Learned estimates of DFT results for known or invented materials (not calculations):

| compound | space group | theory | effective mass of a hole (m*h) [m_e] |
|---|---|---|---|
| Fe₄AlGeO₈ | P1̄ | ML-r2SCAN+U | 14.5 |
| SbTeSe | P-1 | ML-r2SCAN | 0.286 |
| CeVO₄Cl | C2/m | ML-r2SCAN | 1.97 |
| Ca₃Pt₂O₆ | P3̄ | ML-r2SCAN | 4.2 |
| Ca₂BeGeP₄ | C2/c | ML-r2SCAN | 0.58 |
| Ba7H12Br2 | P-6 | ML-r2SCAN | 3.6 |
| Rb2CuBr7 | I4/mmm | ML-r2SCAN+rVV10 | 0.70 |
| C₁₀H₈ClN₃O₄ | P2₁ | ML-r2SCAN+rVV10 | 8.1 |
| CsGa2AgBr6Cl2 | C2/c | ML-r2SCAN+rVV10 | 5.5 |
| C₄H₁₄MgN₂O₁₀P₂ | P2₁ | ML-r2SCAN+rVV10 | 14.0 |
| K₃Sc₃Ag₃Br₁₀Cl₅ | P1 | ML-r2SCAN+rVV10 | 2.61 |
| KTiVO₅ | C2/c | ML-r2SCAN | 3.08 |